Compound & Space group & Method & Effective mass of electrons [mₑ] \\
\hline
H$_{32}$O$_6$P$_8$S$_2$Si$_{24}$ & P$\bar{1}$ & ML-r²SCAN+rVV10 & 2.39 \\
B$_3$BrH$_{12}$Na$_4$ & P2/c & ML-r²SCAN+rVV10 & 0.61 \\
GaMg$_2$N$_4$P & I$\bar{4}$2m & ML-HSE06 with spin-orbit coupling where it matters, over all directions & 0.34 \\
Ca$_2$GeS$_4$ & P2$_1$ & ML-r2SCAN meta-GGA & 1.03 \\